Rough figures, taken from calculations and perturbed at random

Q: What does approximate hybrid DFT (HSE06) give for a defect pair of F at the O position and an O vacancy in monoclinic HfO$_{2}$ (P2$_{1}$/c)?
A: The complex binding energy for F$_{O}$[+] + V$_{O}$[2+] ⇌ (F$_{O}$-V$_{O}$)[3+] (positive = bound) is -0.82 eV.

Task: estimate the approximate hybrid DFT (HSE06) result for a defect pair of an As-on-Ga antisite and a Ga vacancy in zincblende GaAs (F-43m) (remark: As_Ga–v_Ga can rearrange into a lower defect).
Answer: transition level ε(-/2-) measured down from the CBM -0.28 eV